# Approximate values from a learned model (not first-principles results)

Pm-3m YB6(110)/Pnma Ca2GeO4(010) | ML-r²SCAN+rVV10 with HSE06 band edges (remark: this method failed a lab check) | Schottky barrier Φ_n 0.95 eV
Fm-3m Au(111) on Fm-3m NaCl(110) | ML-r²SCAN+rVV10 with HSE06 band edges (remark: this method failed a lab check) | Schottky barrier Φ_n 3.42 eV
I4/mmm Gd2BiO2(001)/F-43m GaSb(100) | ML-r²SCAN+rVV10 with HSE06 band edges (remark: this method failed a lab check; 4f levels left out) | Schottky barrier Φ_n 0.56 eV
Fd-3m ScNi2(100)/Pm-3m SrTiO3(100) | ML-r²SCAN+rVV10 with HSE06 band edges (remark: this method failed a lab check) | Schottky barrier Φ_n 0.16 eV